Al1 Pd3 S10 Ta4 in F222, #22 was studied in ML-HSE06, where its predicted band gap equals 0.00 eV.
Within ML-HSE06, AgSeO4 in P-1 is found to have a predicted band gap of 2.02 eV.